ML estimates for known or invented materials.

With an ML model of a learned potential, we obtain for amorphous Sb54Al38Y8 oxynitride with 17% N a mass density ρm of 4.56 g cm⁻³.
Calculations on non-crystalline Sr0.63Si0.37O0.98N0.26 with an ML model of a learned potential yield a mass density ρm of 3.96 g cm⁻³.
With an ML model of a learned potential, we obtain for non-crystalline Si0.55La0.24Mg0.21O0.85N0.55 a mass density ρm of 3.95 g cm⁻³.
Calculations on amorphous Ta42Si33Al25 oxide with an ML model of a learned potential yield a mass density ρm of 4.42 g cm⁻³.
With an ML model of a learned potential, we obtain for non-crystalline Si0.74Sc0.18Mg0.08O1.45N0.26 a mass density ρm of 2.64 g cm⁻³.
Calculations on non-crystalline Ga6Ge36Si7Te33S18 (at.%) with an ML model of a learned potential yield a mass density ρm of 4.53 g cm⁻³.
With an ML model of a learned potential, we obtain for non-crystalline Ta0.53Si0.31Y0.16O2.03N0.11 a mass density ρm of 5.51 g cm⁻³.
Calculations on amorphous Y60Si34Sc6 oxynitride with 8% N with an ML model of a learned potential yield a mass density ρm of 4.32 g cm⁻³.
Calculations on non-crystalline SiO2–Ta2O5–Y2O3 (81 mol% SiO2, 16.1 mol% Ta2O5, 3 mol% Y2O3) with an ML model of a learned potential yield a mass density ρm of 3.65 g cm⁻³.
Calculations on amorphous Al41Mg35As24 oxide with an ML model of a learned potential yield a mass density ρm of 3.19 g cm⁻³.
Calculations on non-crystalline Sc0.46Ge0.41Ti0.13O1.31N0.31 with an ML model of a learned potential yield a mass density ρm of 3.98 g cm⁻³.
Calculations on non-crystalline SiO2–Ta2O5–Y2O3 (64.9 mol% SiO2, 20.3 mol% Ta2O5, 14.9 mol% Y2O3) with an ML model of a learned potential yield a mass density ρm of 4.52 g cm⁻³.